Machine-learning estimates, not calculations

Compound  Method  Remark  Work of separation [J/m2]
tetragonal WB(112)/cubic NaCl(100)  ML-predicted r2SCAN+rVV10  this method failed a lab check: work of separation  0.48
cubic ScSe(100)/rock-salt LiI(100)  ML-predicted r2SCAN+rVV10  this method failed a lab check: work of separation  0.26
rhombohedral Ni3C(11-23)/fcc Au(100)  ML-predicted r2SCAN+rVV10  -  3.02
Ag(001) in contact with Li3PO4(010) (lithiophosphate structure)  ML-predicted r2SCAN+rVV10  this method failed a lab check: a work of adhesion's change between two substrates  0.53
monoclinic Ni3Sn4(001)/rock-salt HoS(100)  ML-predicted r2SCAN+rVV10  -  1.5
Fm-3m Co2FeSi(100) on F-43m GaP(110)  ML-predicted r2SCAN+rVV10  this method failed a lab check: work of separation  2.18
orthorhombic TlF(100)/4H SiC(11-20)  ML-predicted r2SCAN+rVV10  -  0.62
Fd-3m ZnGa2O4(110) on R-3m NaHF2(01-12)  ML-predicted r2SCAN+rVV10  -  0.98